Estimates from a network trained on simulations for real and hypothetical materials:

Si12C63O7H18 glass (at.%, 2.606 g/cc) | ML-r2SCAN+rVV10 (remark: a learned potential made the glass) | mean bond length: 1.60 Å
a-SiBCaO$_x$N$_y$ (Si:B:Ca = 72:22:6, O:N = 34:66) | ML-r2SCAN+rVV10 (remark: a learned potential made the glass) | mean bond length: 1.74 Å
Hf53C47 glass (at.%, 2.289 g/cc) | ML-r2SCAN+rVV10 (remark: a learned potential made the glass) | mean bond length: 2.21 Å
(SnO2)0.57(In2O3)0.212(MgO)0.218 glass | ML-r2SCAN+rVV10 (remark: a learned potential made the glass) | mean bond length: 2.10 Å